Estimates, from a fitted model

# ML-estimated energy gap [eV]; ML-estimated atomic volume [Å³]
Al1.02As0.04Ga1.02In1.96P3.96 = 2.2, 23
Li0.78Ag0.22GaO2 = 3.8, 11.4
NiSbO2Cl = 2.7, 16.4
BaZnSb0.15As0.85F = 1.2, 22
BaAl2SnS6 (P1) = 3.1, 24
Ge0.97As0.03S = 1.6, 21
Rb0.9Na0.1LiS = 3.8, 23
SnHBr = 2.8, 24
Ca2MgN2 = 2.4, 16.0
Cu4SiSe4 = 1.7, 19.5
Bi0.66Sb1.34Te3 = 0.16, 32
VInNiO5 = 2.2, 11.9
RbCa2BBr2O3 = 6.4, 24
SrRuSeS6 = 1.4, 22
AsBi(SeO4)2 = 3.7, 14.2
Ce15Tl8N25 = 1.5, 16.2
Bi0.5As1.5O3 (Pnma, #62) = 3.3, 15.3
Bi1.9Sb0.1Te3 = 0.17, 34
Tl2CdGeS4 = 2.3, 25
Cu2Zn(SnS3)2 = 1.3, 20
Ce0.4Sm0.6O1.9 = 3.1, 13.7
Ca1.98Ba0.02FeClO3 = 2.2, 14.4
Cs3Sb7 = 0.78, 44
Y0.9Dy0.1VO4 (I41/amd) = 3.7, 13.4
Ni0.85Sn0.5Ge1.5Se4 (C2/m, #12) = 1.1, 23
EuInO3 = 3.2, 13.5
RbCuHfSe3 = 1.1, 25
BaAg2BSe4 = 1.8, 24
KVCuS4 = 1.0, 22
Eu0.95Lu0.05F3 = 4.5, 12.8
AgLi2P = 1.3, 15.2
Sn0.39Ca0.61Se = 1.5, 27